| Crystal | Space group | Functional | Modulus of rigidity (G) [GPa] |
|---|---|---|---|
| Mg₂Pt₃Ni₂ | I4/mmm | ML-r²SCAN | 71 |
| SrAl₂P₄O₁₄ | P-1 | ML-r²SCAN | 60 |
| RuNi₅Cu₅SO₈ | P-1 | ML-r²SCAN | 41.3 |
| GaPd₂Dy | Fm-3m | ML-r²SCAN | 21.8 |
| Sr2Ag6Sn2Ge3 | P1 | ML-r²SCAN | 21.9 |
| Cs₃SiPO₆ | P2 | ML-r²SCAN | 11.3 |
| La2Ag5 | Pmmn | ML-r²SCAN | 17.2 |
| TiZr₂Hf₂C₃N₂ | C2/m | ML-r²SCAN | 192 |
| HfPd2O4 | P42/mbc | ML-r²SCAN | 44.6 |
| MgNa₂Te₂ | Ibam | ML-r2SCAN+rVV10 | 9.1 |
| SbVSi₄ | P4/mmm | ML-r²SCAN | 69 |
| Tl₂BaO₅ | Pbam | ML-r2SCAN+U | 32.9 |